Estimated by a model fitted to DFT

We ran surrogate HSE06 on Be on Ga's site next to Si on N's site in wurtzite GaN (remark: shallow levels aren't counted) and found that its transition level above valence band (-1/-2) is 2.5 eV.
When one Ca atom in place of a host Hf atom with an interstitial K atom as its nearest neighbour in monoclinic HfO2 in P21/c is calculated with ML-HSE06 (remark: shallow levels aren't counted), the transition level above valence band (+1/-1) is 1.01 eV.